Estimates for ideal, clean interfaces

[ML-estimated r2SCAN+rVV10] Fm-3m BaF2(110) on I-42d CdSnAs2(110): ideal work of separation (W_sep) = 0.58 J/m2
[ML-estimated r2SCAN+rVV10] Fm-3m NaH(100) covered by Fm-3m NdTe(100) (remark: this method failed a lab check: work of separation): ideal work of separation (W_sep) = 0.39 J/m2
[ML-estimated r2SCAN+rVV10] F-43m AlP(100) covered by P4/mmm TiAl(001) (remark: this method failed a lab check: work of separation): ideal work of separation (W_sep) = 3.89 J/m2
[ML-estimated r2SCAN+rVV10] P63/mmc AgAlO2(10-10) covered by P4/nmm LaOF(100): ideal work of separation (W_sep) = 0.83 J/m2
[ML-estimated r2SCAN+rVV10] TiO2-terminated SrTiO3(001)/Fe(110) interface (remark: this method failed a lab check: a work of adhesion's change between two substrates): separation work = 1.95 J/m2
[ML-estimated r2SCAN+rVV10] Pnma BaCu2Se2(001) covered by P-421c Pd4Se(100) (remark: this method failed a lab check: work of separation): ideal work of separation (W_sep) = 2.28 J/m2
[ML-estimated r2SCAN+rVV10] P63/mmc Pt2B(0001) on Fm-3m ThSe(100): ideal work of separation (W_sep) = 2.93 J/m2
[ML-estimated r2SCAN+rVV10] Fm-3m Ni(100) covered by Pm-3m NbIr3(111): ideal work of separation (W_sep) = 4.84 J/m2
[ML-estimated r2SCAN+rVV10] I-42d CuGaS2(110) covered by Fm-3m InTe(100) (remark: this method failed a lab check: work of separation): ideal work of separation (W_sep) = 0.5 J/m2
[ML-estimated r2SCAN+rVV10] I-42m V3S(100) covered by P63/mmc Zn(0001): ideal work of separation (W_sep) = 2.33 J/m2
[ML-estimated r2SCAN+rVV10] I4/mcm Ba3TiS5(001) covered by P63/mmc Pt2Si3(10-10) (remark: this method failed a lab check: work of separation): ideal work of separation (W_sep) = 1.06 J/m2
[ML-estimated r2SCAN+rVV10] F-43m GaSb(110) covered by Fm-3m Ir(110) (remark: this method failed a lab check: work of separation): ideal work of separation (W_sep) = 3.15 J/m2
[ML-estimated r2SCAN+rVV10] Fm-3m Co2FeAl(110) covered by Cmcm YGe(010): ideal work of separation (W_sep) = 2.92 J/m2
[ML-estimated r2SCAN+rVV10] Pnma LaYO3(100) covered by Pm-3m CsBr(110): ideal work of separation (W_sep) = 0.65 J/m2
[ML-estimated r2SCAN+rVV10] I4/mmm Rb2CaH4(001) covered by P4/mbm KAlF4(001): ideal work of separation (W_sep) = 0.25 J/m2
[ML-estimated r2SCAN+rVV10] R-3m BaTiF6(01-12) covered by F-43m TiNiSn(110): ideal work of separation (W_sep) = 0.86 J/m2
[ML-estimated r2SCAN+rVV10] Pna21 CdP2(100) covered by Cmcm Hf3AlN(001) (remark: this method failed a lab check: work of separation): ideal work of separation (W_sep) = 1.87 J/m2
[ML-estimated r2SCAN+rVV10] P21212 Pd7Se4(110) covered by P63/mmc Ta3AlC2(0001): ideal work of separation (W_sep) = 3.96 J/m2
[ML-estimated r2SCAN+rVV10] Fm-3m KH(100) covered by P63/mmc Zr(0001) (remark: this method failed a lab check: work of separation): ideal work of separation (W_sep) = 0.82 J/m2
[ML-estimated r2SCAN+rVV10] Pnma YScO3(001) covered by Pm-3m ThTe(110) (remark: this method failed a lab check: work of separation): ideal work of separation (W_sep) = 1.88 J/m2
[ML-estimated r2SCAN+rVV10] Cd(0001) on SiC(11−20) (4H structure) (remark: this method failed its lab check): separation work = 1.41 J/m2
[ML-estimated r2SCAN+rVV10] R-3m CuFeO2(01-12) covered by Pm-3m RbAu(110): ideal work of separation (W_sep) = 0.81 J/m2
[ML-estimated r2SCAN+rVV10] Ta2O5(111)/Ga(010) interface (remark: this method failed a lab check: a work of adhesion's change between two substrates): separation work = 0.87 J/m2
[ML-estimated r2SCAN+rVV10] P4mm BaTiO3(110) covered by P-421m BaTe3(100): ideal work of separation (W_sep) = 0.33 J/m2